## interface of AgTa<sub>0.25</sub>Nb<sub>0.75</sub>O<sub>3</sub> with YSc<sub>0.75</sub>In<sub>0.25</sub>O<sub>3</sub> on a (001) SrSnO<sub>3</sub> substrate
an ML model of a dielectric-dependent hybrid + SOC results
remark: this method failed a lab check
valence band step from YSc<sub>0.75</sub>In<sub>0.25</sub>O<sub>3</sub> to AgTa<sub>0.25</sub>Nb<sub>0.75</sub>O<sub>3</sub>: 0.85 eV

## Cu3Au(111) on MgO(001) (rock salt structure)
ML-r²SCAN+rVV10 with HSE06 band edges results
electron injection barrier: 3.89 eV

## Ti<sub>3</sub>Ni<sub>2</sub>Ba in P-3m1, (10-13) slab
ML-r2SCAN results
surface formation energy: 0.93 J m-2

## LiTmAl<sub>3</sub>RhS<sub>8</sub> in R-3m
ML-r2SCAN results
hole mass: 1.93 m₀

## NaMn<sub>3</sub>O<sub>7</sub> in R-3
ML-r2SCAN results
ion-clamped dielectric constant: 6.92

## interface between Gd<sub>3</sub>Si<sub>5</sub> and InAlAs<sub>2</sub>(001)
ML-r2SCAN results
interface energy: -0.04 J m-2

## tantalum(110) in contact with gallium oxide (11−20) (corundum type)
ML-r²SCAN+rVV10 results
remark: this method failed a lab check
work of separation: 3.36 J m-2

## Zr<sub>2</sub>Zn<sub>2</sub>Pt in I4/mmm
ML-r2SCAN results
estimated VBM–CBM gap: 0.00 eV

## C8H4P2 in P21/c
ML-r²SCAN+rVV10 results
average electron effective mass: 2.49 m₀

## Ru(0001) on Ta2O5(110) (B-type pentoxide structure)
ML-r²SCAN+rVV10 results
remark: this method failed a lab check
work of separation: 1.50 J m-2

## Ba<sub>10</sub>Al<sub>15</sub>Zn<sub>3</sub>Fe<sub>2</sub> in P-1
ML-r2SCAN results
E<sub>f</sub>: -0.20 eV atom⁻¹

## C12N2H2F8 in P21/c
ML-HSE06 results
estimated VBM–CBM gap: 3.23 eV